A fitted model's guesses for possibly hypothetical materials (not calculations).

| crystal | theory | remark | electron barrier height [eV] |
|---|---|---|---|
| WS2 monolayer on a ZrTe2 electrode | ML-r2SCAN+rVV10 with HSE06 band edges | this method failed a lab check | 1.2 |